Approximate values: calculated results with some random noise added.

If approximate r2SCAN+rVV10 is used for Pm-3m YB6(111) covered by Pm-3m SrTl(111), the resulting work of separation is about 1.18 J/m².
For barium substituting for hafnium adjacent to lutetium substituting for hafnium in monoclinic HfO2, approximate PBE0 gives the metastable transition level above valence band (-2/-3) as 2.95 eV.
The upper bound on the migration barrier (in all three dimensions) that approximate r²SCAN assigns to migration of the germanium interstitial in ordered ferroelectric HfZrO4 (charge state +4) is 3.53 eV.
Within the approximate HSE06 approximation, the migration barrier (along [0 1 0]) for Br migration by the interstitial mechanism in Ga2O3 (C2/m, β-phase, charge +1) takes the value about 0.71 eV.
The value we adopt for the approximate HSE06 binding energy (positive if they attract) (W_Hf(-1) + H_i(-1) → W_Hf–H_i(-2)) of tungsten substituting for hafnium adjacent to hydrogen in an interstitial position in m-HfO2 (remark: some electrons of W_Hf–H_i(-2) may be the host's own) is about -0.2 eV.
The shift of the electron barrier for an amorphous Ti0.50Si0.50 contact on Si (sample 10) with Se in place of the Si atom at site 9 in the film (adjacent to 5 Ti and 1 Si), according to approximate r2SCAN (VASP, relaxed), is about -0.10 eV.
The table lists the approximate HSE06 top of the highest hop in which the guest moves for the lanthanum–vacancy pair moving on the yttrium sublattice in bixbyite Y2O3 (charge state -3) as 2.19 eV.
Approximate r²SCAN puts the segregation energy (from the interior of Si) for Te substituting for Ge or Si at the Si/Si0.75Ge0.25(001) interface (0.83 x 10^14 cm^-2) (remark: the alloy is an ordered stand-in) at -0.14 eV.
The approximate r2SCAN+rVV10 with HSE06 band edges valence offset (film less substrate) for F-43m BP(110)/P4mm BaTiO3(110) is 3.36 eV.
Result for Im-3m Cs(110) on I41/amd GdVO4(110) (remark: this method failed a lab check: work of separation), approximate r2SCAN+rVV10 level, work of separation: about 0.65 J/m².
Our approximate HSE06 estimate of the binding energy (positive if they attract) (Fermi level at the valence band's top) for Te on Si's site next to interstitial Si in diamond cubic Si (Fd-3m) (remark: the host may rearrange around Te_Si–Si_i(0)) is -0.8 eV.
The approximate HSE06 data give the metastable transition level below conduction band (-1/-2) for oxygen substituting for arsenic adjacent to silicon substituting for gallium in zinc-blende GaAs (remark: O_As–Si_Ga(-2) has rearranged away from the named sites) as 0.6 eV.
The predicted metastable transition level below conduction band (+2/+1) for P on Si's site next to interstitial H in Si2N2O (Cmc21) (remark: P_Si–H_i(+2) is lower with its parts further apart), using approximate HSE06, is about 3.7 eV.
Approximate HSE06 puts the transition level above valence band (0/-1) for niobium substituting for tungsten adjacent to a tungsten vacancy defect in 2H-WSe2 (P63/mmc, #194) at 0.61 eV.
Density functional theory with approximate HSE06 + SOC puts the hole barrier from the first layer into the second for In0.6875Ga0.3125P/In0.3125Ga0.6875As, pseudomorphic on GaAs(001) at about -0.67 eV.
